{"compound": "KGa9Sn2O16", "space_group": "R-3m", "system": "(0001) surface", "method": "ML-r2SCAN", "ionization energy [eV]": 4.76}
{"compound": "(01-12)-oriented Bi3Mn2Sb3O14 surface", "space_group": "R-3m", "method": "ML-r2SCAN+U", "ionization energy [eV]": 4.53}
{"compound": "(40-41)-oriented In6MoO12 surface", "space_group": "R3", "method": "ML-r2SCAN", "ionization energy [eV]": 6.84}
{"compound": "(100)-oriented Rb4La4In2Te4O7 surface", "space_group": "C2/m", "method": "ML-r2SCAN", "ionization energy [eV]": 2.89}